Estimates, from a fitted model

Each compound, then its ML-estimated band gap [eV]
In0.15Al0.85N | 4.56
Zn$_{9}$Mg$_{3}$SbAs$_{6}$P | 0.84
YbRbTe$_{2}$ | 1.65
K2MgGe3Se8 | 2.21
TbAs$_{2}$S$_{4}$ | 1.81
Ni$_{0.2}$Cu$_{1.6}$O | 2.36
CaMg$_{2}$N$_{1.8}$B$_{0.2}$ | 2.95
GdAlCd2S5 | 2.83
YbRbP$_{2}$S$_{6}$ | 1.93
WCaO$_{3}$ | 0.59
Ag$_{4.5}$Na$_{0.5}$PS$_{4}$Cl$_{2}$ | 2.60
Sr$_{0.89}$Sn$_{0.95}$Cu$_{0.11}$O$_{3}$ | 3.54
BaFe2O3 | 1.21
O$_{0.4}$S$_{0.6}$Zn | 2.97
NiSiB$_{6}$ | 1.46
Zn0.91Na0.09O | 3.18